The following values are all machine-learning estimates of the named functional's results, rather than calculations or measurements. Some random noise has been added.

Property: interfacial dopant segregation energy; system: the Ti interstitial in the interfacial region of Sc0.8Y0.2O1.5/Si(001) (remark: an idealized interface; a learned potential made the glass); ML-r²SCAN value: 0.05 eV.
ML-HSE06 predicts the binding energy (positive if they attract) (between neutral defects) for the ($\mathrm{Ag_{i}}$ + $\mathrm{O_{Si}}$) complex in elemental silicon (Si) to be 2.01 eV.
Here the separation energy per unit area (after relaxation, impurity kept on the side that minimizes the energy) for TiAl(101) deposited over N at a coverage of 0.88 ML on TaN-terminated Ta2N(11-21) (ε-Fe2N structure) (remark: this method has passed no lab check, and failed one on pairs that react) is given by ML-r2SCAN+rVV10 as 3.0 J/m².
Going by ML-HSE06, the association energy for neutral pair from neutral constituents (positive = bound) for substitutional tantalum paired with a vanadium interstitial defect in Ge (germanium) should be about 2.1 eV.
Property: interstitial detachment energy (cost of moving the added interstitial far from the cluster, all species neutral); system: a single Ti interstitial held at a dopant-vacancy complex of composition MgV in diamond cubic Si (Fd-3m); ML-HSE06 value: 2.64 eV.
At the ML-r2SCAN+rVV10 level, the film-substrate work of separation (including relaxation, with the impurity remaining on the surface where it is more stable) for the Cu(111)/NiGe(210) (MnP structure) interface after the addition of 1/4 ML of N (remark: this method has passed no lab check, and failed one on pairs that react) is 2.3 J/m².
The ML-HSE06 value of the binding energy for neutral pair from neutral constituents (positive means attraction) for Bi on Ge's site next to Nb on Ge's site in diamond-cubic Ge (Fd-3m) is about 0.84 eV.
Within the ML-HSE06 approximation, the defect-pair binding energy (all species neutral, positive for attraction) for single-layer WS2 containing an added Zn atom on top of the layer and Br occupying one S site as nearest neighbours takes the value 2.1 eV.
ML-r²SCAN predicts the interfacial dopant segregation energy for an extra Li atom between lattice sites at the plane of contact between Hf5Ge3 and Ge(111) (remark: an idealized interface) to be -0.6 eV.
System: vanadium at an interstitial site at the interface of Sc on Ge(001) (remark: an idealized interface); functional: ML-r²SCAN; segregation energy per atom (most stable interface position minus a position inside the semiconductor): -1.28 eV.
For the tin–fluorine complex (Sn_W–F_S) in 2H-WS2 (P63/mmc), we find the ML-HSE06 binding energy of the complex for neutral pair from neutral constituents (> 0 is attractive) to be 1.5 eV.
Density functional theory with ML-HSE06 puts the binding energy (positive if they attract) (between neutral defects) for interstitial carbon neighboring interstitial zirconium (C$_{\mathrm{i}}$–Zr$_{\mathrm{i}}$) in 2H-WSe$_{2}$ at 2.30 eV.
ML-r²SCAN puts the interfacial segregation energy for Ga at a site normally held by Si located at the SiGe(001)/Y (hcp) boundary (remark: an idealized interface) at -1.0 eV.
ML-HSE06 binding energy of the complex (neutral pair from neutral constituents, energy cost of separating the pair) for a vacant P site complexed with vanadium substituting for Ga in zinc-blende GaP (F-43m): 1.2 eV.
The value we adopt for the ML-r2SCAN+rVV10 relaxed film-substrate work of separation of Rh(111) deposited over an amount of Al equivalent to 1/2 ML on ZrSiO4(100) (zircon structure) (remark: this method failed a lab check: a work of adhesion's change between two substrates) is about 1.55 J/m².
